Approximate values from a learned model for known or invented materials (not calculations).

Q: What does ML-r2SCAN give for OSeTi$_3$ (space group R3m, #160)?
A: The bulk modulus is 140 GPa.

Q: What does ML-r2SCAN give for F$_{12}$O$_{28}$Rb$_3$V$_{13}$ (space group I$\bar{4}$3m, #217)?
A: The bulk modulus is 22.3 GPa.

Q: What does ML-r2SCAN give for Hf8Nb3IrRh3W (space group R3m)?
A: The bulk modulus is 176 GPa.

Q: What does ML-r2SCAN give for AgNi$_3$Sc$_3$Zn (space group R3m, #160)?
A: The bulk modulus is 111 GPa.

Task: estimate the ML-r2SCAN result for Gd$_4$O$_3$Re (space group Pmma, #51).
Answer: bulk modulus 120 GPa

Task: estimate the ML-r2SCAN result for Mn8Co16Si7B (space group Ibam).
Answer: bulk modulus 225 GPa

Q: What does ML-r2SCAN give for EuKO$_4$V (space group Cmcm, #63)?
A: The bulk modulus is 71 GPa.

Q: What does ML-r2SCAN+rVV10 give for O$_8$P$_2$Pb$_3$ (space group C2/c, #15)?
A: The bulk modulus is 50.8 GPa.

Q: What does ML-r2SCAN give for Al$_5$HfRu$_6$ (space group Immm, #71)?
A: The bulk modulus is 218 GPa.

Q: What does ML-PBEsol give for AgNbSe2 (space group P63/mmc, #194)?
A: The bulk modulus is 86 GPa.

Q: What does ML-r2SCAN give for La$_2$Mg$_3$Y$_3$ (space group Immm, #71)?
A: The bulk modulus is 36.6 GPa.

Task: estimate the ML-r2SCAN+U result for CeUMn2TeMoO12 (space group P-31c).
Answer: bulk modulus 139 GPa